ML-DFT (r2SCAN) predicts that a neutral S vacancy in Cu2ZnGeS4 (Pmn21) (S-rich) has a ΔE_f of 2.27 eV.